* BaScAsH2 (Cmcm), temperature: 300: ML-r2SCAN isotopically pure average lattice thermal conductivity at room temperature (r2SCAN, BTE) 5 W/mK
* Li2HgSiTe4 (I-4): ML-r2SCAN+rVV10 isotopically pure average lattice thermal conductivity at room temperature (r2SCAN, BTE) 1.2 W/mK
* Ba₃Al₁₀GeO₂₀ (C2/m, No. 12), for T = 300 K: ML-r2SCAN phonon thermal conductivity of the isotopically pure crystal 5 W/mK
* SrTm₂S₄ (Pnma, No. 62): ML-r2SCAN isotopically pure average lattice thermal conductivity at room temperature (r2SCAN, BTE) 2.9 W/mK